Properties predicted by machine learning for known or invented materials

When the BiAlxSc1−xO3 (x = 0.25)/BaxPb1−xSnO3 (x = 0.5) heterojunction (substrate: PrScO3(001)) is calculated with an ML model of a dielectric-dependent hybrid + SOC (remark: this method failed a lab check), the valence band offset of the first layer with respect to the second layer is 0.78 eV.
When Sr₀.₅Pb₀.₅Zr₀.₅Sn₀.₅O₃/AgTaO₃, coherently strained to (001)-oriented LaScO₃ is calculated with an ML model of a dielectric-dependent hybrid + SOC (remark: this method failed a lab check), the valence band offset of the first layer with respect to the second layer is 0.08 eV.
When CaₓPb₁₋ₓHfO₃ (x = 0.5)/SrZrₓHf₁₋ₓO₃ (x = 0.75), coherently strained to (001)-oriented Sr₀.₅Pb₀.₅ZrO₃ is calculated with an ML model of a dielectric-dependent hybrid + SOC (remark: this method failed a lab check), the valence band offset of the first layer with respect to the second layer is 1.38 eV.
When β-(AlₓGa₁₋ₓ)₂O₃ (x = 0.25)/β-Al₁.₂₅In₀.₂₅Ga₀.₅O₃, coherently strained to (2̄01)-oriented β-In₀.₂₅Ga₁.₇₅O₃ is calculated with an ML model of a dielectric-dependent hybrid + SOC (remark: this method failed a lab check), the valence band offset of the first layer with respect to the second layer is 0.16 eV.
When β-(InₓGa₁₋ₓ)₂O₃ (x = 0.25)/β-(AlₓGa₁₋ₓ)₂O₃ (x = 0.75), coherently strained to (2̄01)-oriented β-Al₀.₅In₀.₂₅Ga₁.₂₅O₃ is calculated with an ML model of a dielectric-dependent hybrid + SOC (remark: this method failed a lab check), the valence band offset of the first layer with respect to the second layer is 0.64 eV.
When Ba₀.₅Pb₀.₅Hf₀.₂₅Sn₀.₇₅O₃/La₀.₅Bi₀.₅In₀.₅Lu₀.₅O₃, coherently strained to (001)-oriented PrScO₃ is calculated with an ML model of a dielectric-dependent hybrid + SOC (remark: this method failed a lab check), the valence band offset of the first layer with respect to the second layer is -0.79 eV.
We ran an ML model of a dielectric-dependent hybrid + SOC on KTaO3/KTa0.5Sb0.5O3 on GdScO3(001) (remark: this method failed a lab check) and found that its valence band offset of the first layer with respect to the second layer is 0.31 eV.
We ran an ML model of a dielectric-dependent hybrid + SOC on β-Al₁.₂₅In₀.₅Ga₀.₂₅O₃/β-(AlₓGa₁₋ₓ)₂O₃ (x = 0.625), coherently strained to (001)-oriented β-AlIn₀.₂₅Ga₀.₇₅O₃ (remark: this method failed a lab check) and found that its valence band offset of the first layer with respect to the second layer is 0.14 eV.
We ran an ML model of a dielectric-dependent hybrid + SOC on CaZrO₃/NaSbO₃, coherently strained to (001)-oriented AgNbO₃ (remark: this method failed a lab check) and found that its valence band offset of the first layer with respect to the second layer is 0.41 eV.
When BaₓSr₁₋ₓTiO₃ (x = 0.5)/LaScO₃, coherently strained to (001)-oriented BaTiO₃ is calculated with an ML model of a dielectric-dependent hybrid + SOC (remark: this method failed a lab check), the valence band offset of the first layer with respect to the second layer is 0.30 eV.
We ran an ML model of a dielectric-dependent hybrid + SOC on β-Al0.5In0.5GaO3/β-Ga2O3 on β-Al0.25Ga1.75O3(010) (remark: this method failed a lab check) and found that its valence band offset of the first layer with respect to the second layer is 0.25 eV.
We ran an ML model of a dielectric-dependent hybrid + SOC on PbHfₓTi₁₋ₓO₃ (x = 0.75)/BaₓPb₁₋ₓHfO₃ (x = 0.5), coherently strained to (001)-oriented PbZr₀.₂₅Ge₀.₇₅O₃ (remark: this method failed a lab check) and found that its valence band offset of the first layer with respect to the second layer is 0.36 eV.
When PbTiO3/KNb0.5Sb0.5O3 on KTaO3(001) is calculated with an ML model of a dielectric-dependent hybrid + SOC (remark: this method failed a lab check), the valence band offset of the first layer with respect to the second layer is 1.43 eV.
When β-Al₁.₂₅In₀.₂₅Ga₀.₅O₃/β-Al₀.₅In₀.₂₅Ga₁.₂₅O₃, coherently strained to (2̄01)-oriented β-Ga₂O₃ is calculated with an ML model of a dielectric-dependent hybrid + SOC (remark: this method failed a lab check), the valence band offset of the first layer with respect to the second layer is -0.28 eV.
When BaHfₓTi₁₋ₓO₃ (x = 0.75)/BaSnO₃, coherently strained to (001)-oriented GdScO₃ is calculated with an ML model of a dielectric-dependent hybrid + SOC (remark: this method failed a lab check), the valence band offset of the first layer with respect to the second layer is 0.40 eV.
When Ba₀.₅Sr₀.₅Hf₀.₂₅Sn₀.₇₅O₃/LaScO₃, coherently strained to (001)-oriented LaScO₃ is calculated with an ML model of a dielectric-dependent hybrid + SOC (remark: this method failed a lab check), the valence band offset of the first layer with respect to the second layer is -0.60 eV.
We ran an ML model of a dielectric-dependent hybrid + SOC on LaAlₓY₁₋ₓO₃ (x = 0.25)/LaGaO₃, coherently strained to (001)-oriented BaHf₀.₅Sn₀.₅O₃ (remark: this method failed a lab check) and found that its valence band offset of the first layer with respect to the second layer is -0.09 eV.
When SrZrₓGe₁₋ₓO₃ (x = 0.25)/KₓAg₁₋ₓSbO₃ (x = 0.5), coherently strained to (001)-oriented KNb₀.₅Sb₀.₅O₃ is calculated with an ML model of a dielectric-dependent hybrid + SOC (remark: this method failed a lab check), the valence band offset of the first layer with respect to the second layer is -0.39 eV.
We ran an ML model of a dielectric-dependent hybrid + SOC on β-Al₀.₂₅In₀.₂₅Ga₁.₅O₃/β-AlₓIn₁₋ₓGaO₃ (x = 0.5), coherently strained to (010)-oriented β-Al₀.₅In₀.₅GaO₃ (remark: this method failed a lab check) and found that its valence band offset of the first layer with respect to the second layer is -0.15 eV.
When β-Al₀.₇₅In₀.₅Ga₀.₇₅O₃/β-Ga₂O₃, coherently strained to (010)-oriented β-Al₀.₂₅Ga₁.₇₅O₃ is calculated with an ML model of a dielectric-dependent hybrid + SOC (remark: this method failed a lab check), the valence band offset of the first layer with respect to the second layer is 0.08 eV.
When La₀.₅Bi₀.₅Ga₀.₅In₀.₅O₃/CaₓPb₁₋ₓSnO₃ (x = 0.5), coherently strained to (001)-oriented AgNbO₃ is calculated with an ML model of a dielectric-dependent hybrid + SOC (remark: this method failed a lab check), the valence band offset of the first layer with respect to the second layer is 0.01 eV.
We ran an ML model of a dielectric-dependent hybrid + SOC on BaSn0.5Ti0.5O3/PbZr0.5Hf0.5O3 on CaSn0.25Ti0.75O3(001) (remark: this method failed a lab check) and found that its valence band offset of the first layer with respect to the second layer is -1.28 eV.
We ran an ML model of a dielectric-dependent hybrid + SOC on NaTaO₃/LaAlₓSc₁₋ₓO₃ (x = 0.25), coherently strained to (001)-oriented KNbO₃ (remark: this method failed a lab check) and found that its valence band offset of the first layer with respect to the second layer is -0.10 eV.
When the BiAlxSc1−xO3 (x = 0.25)/LaAlxIn1−xO3 (x = 0.5) heterojunction (substrate: NaTa0.75Sb0.25O3(001)) is calculated with an ML model of a dielectric-dependent hybrid + SOC (remark: this method failed a lab check), the valence band offset of the first layer with respect to the second layer is 1.15 eV.
When β-AlGaO₃/β-(InₓGa₁₋ₓ)₂O₃ (x = 0.125), coherently strained to (2̄01)-oriented β-In₀.₂₅Ga₁.₇₅O₃ is calculated with an ML model of a dielectric-dependent hybrid + SOC (remark: this method failed a lab check), the valence band offset of the first layer with respect to the second layer is -0.21 eV.
We ran an ML model of a dielectric-dependent hybrid + SOC on CaₓPb₁₋ₓHfO₃ (x = 0.5)/BaₓCa₁₋ₓZrO₃ (x = 0.5), coherently strained to (001)-oriented CaZrO₃ (remark: this method failed a lab check) and found that its valence band offset of the first layer with respect to the second layer is 1.52 eV.
When β-AlGaO₃/β-AlInₓGa₁₋ₓO₃ (x = 0.25), coherently strained to (010)-oriented β-Al₀.₅In₀.₂₅Ga₁.₂₅O₃ is calculated with an ML model of a dielectric-dependent hybrid + SOC (remark: this method failed a lab check), the valence band offset of the first layer with respect to the second layer is 0.08 eV.
When CaₓPb₁₋ₓTiO₃ (x = 0.5)/KNbO₃, coherently strained to (001)-oriented LSAT is calculated with an ML model of a dielectric-dependent hybrid + SOC (remark: this method failed a lab check), the valence band offset of the first layer with respect to the second layer is 1.48 eV.
We ran an ML model of a dielectric-dependent hybrid + SOC on NaTaO3/PbSnO3 on SrHf0.25Ti0.75O3(001) (remark: this method failed a lab check) and found that its valence band offset of the first layer with respect to the second layer is -0.75 eV.
We ran an ML model of a dielectric-dependent hybrid + SOC on NaTaₓSb₁₋ₓO₃ (x = 0.25)/Ca₀.₅Pb₀.₅Hf₀.₇₅Ti₀.₂₅O₃, coherently strained to (001)-oriented NdGaO₃ (remark: this method failed a lab check) and found that its valence band offset of the first layer with respect to the second layer is -2.07 eV.
When La0.5Bi0.5InO3/LaInO3 on La0.5Bi0.5InO3(001) is calculated with an ML model of a dielectric-dependent hybrid + SOC (remark: this method failed a lab check), the valence band offset of the first layer with respect to the second layer is 0.48 eV.
When β-AlGaO₃/β-AlInₓGa₁₋ₓO₃ (x = 0.25), coherently strained to (2̄01)-oriented β-Ga₂O₃ is calculated with an ML model of a dielectric-dependent hybrid + SOC (remark: this method failed a lab check), the valence band offset of the first layer with respect to the second layer is -0.14 eV.